Machine-learning estimates for real and hypothetical materials (not simulated directly):

ML-r²SCAN predicts that Sr₄Hf₄O₁₁ (Pm, no. 6) has a Frohlich coupling strength for holes of 2.14.
ML-r²SCAN gives ordered Mg₀.₅Hg₀.₅GeP₂ (I4̄, no. 82) a Frohlich coupling strength for holes of 0.264.
ML-r²SCAN predicts that Fe₂W₃O₁₀(TeO₃)₂ (C2/c, no. 15) has a Frohlich coupling strength for holes of 5.1.
ML-r²SCAN predicts that InGa₄BN₆ (P1̄, no. 2) has a Frohlich coupling strength for holes of 1.59.
ML-r²SCAN gives Th(SeO₄)(OH)₂ (Pnma, no. 62) a Frohlich coupling strength for holes of 8.2.
ML-r²SCAN+rVV10 and r²SCAN gives N14H10O6Mo (C2/m) a Frohlich coupling strength for holes of 5.5.
ML-r²SCAN predicts that ordered In₀.₅Al₀.₅GdO₃ (C2, no. 5) has a Frohlich coupling strength for holes of 4.2.
ML-r²SCAN predicts that ordered AgGa₀.₅In₀.₅O₂ (Pc, no. 7) has a Frohlich coupling strength for holes of 3.6.
ML-r²SCAN predicts that C₆H₆FeN₃O₂S (P1̄, no. 2) has a Frohlich coupling strength for holes of 4.3.
ML-r²SCAN predicts that magnesium chloride (MgCl₂) (Pa3̄, no. 205) has a Frohlich coupling strength for holes of 6.2.
ML-r²SCAN gives TmWO₄Br (R32, no. 155) a Frohlich coupling strength for holes of 5.4.
ML-r²SCAN predicts that POCl₃ (P2₁2₁2₁, no. 19) has a Frohlich coupling strength for holes of 6.6.
ML-r²SCAN gives DyCuOSe (P4/nmm, no. 129) a Frohlich coupling strength for holes of 1.88.
ML-r²SCAN predicts that ordered Ba₀.₅Sr₀.₅TaNbO₆ (P2₁/c, no. 14) has a Frohlich coupling strength for holes of 6.7.
ML-r²SCAN+rVV10 and r²SCAN gives FrRbSeO₃ (P3̄m1, no. 164) a Frohlich coupling strength for holes of 10.6.
ML-r²SCAN gives Mg₂NH₄ (Cmcm, no. 63) a Frohlich coupling strength for holes of 3.5.
ML-r²SCAN predicts that K3ScTa2O8 (P-3m1) has a Frohlich coupling strength for holes of 7.6.
ML-r²SCAN+rVV10 and r²SCAN predicts that Cs2AgYCl6 (Pbcn) has a Frohlich coupling strength for holes of 8.4.
ML-r²SCAN+rVV10 and r²SCAN gives KYZnSe₃ (Cmcm, no. 63) a Frohlich coupling strength for holes of 2.17.
ML-r²SCAN gives RbY₂CuS₄ (Cmcm, no. 63) a Frohlich coupling strength for holes of 2.05.
ML-r²SCAN gives Ag2SnSi3O9 (Immm) a Frohlich coupling strength for holes of 8.4.
ML-r²SCAN gives NaLi3BeCu2SiS6 (Pmn21) a Frohlich coupling strength for holes of 2.04.
ML-r²SCAN predicts that Al₇BO₈F₈ (P2₁, no. 4) has a Frohlich coupling strength for holes of 8.7.
ML-r²SCAN gives Li₃NbS₄ (I4̄3m, no. 217) a Frohlich coupling strength for holes of 2.08.